germanium disulfide (001) (P2_1/c)/BaAgSb (11-20) (P6_3/mmc) heterostructure; ML-r2SCAN+rVV10 with HSE06 band edges; valence offset (film less substrate) -2.77 eV
C2/c BiVO4(010) on Pmc21 AlInN2(010) [wurtzite (10-10)]; ML-r2SCAN+rVV10 with HSE06 band edges; valence offset (film less substrate) -0.77 eV
Pnma Ca2SiO4(010) on Immm RbO(011), fit 2; ML-r2SCAN+rVV10 with HSE06 band edges; valence offset (film less substrate) -2.50 eV
manganese(II) fluoride (110) (P4_2/mnm)/barium fluoride (110) (Fm-3m) heterostructure; ML-r2SCAN+rVV10 with HSE06 band edges; valence offset (film less substrate) 3.00 eV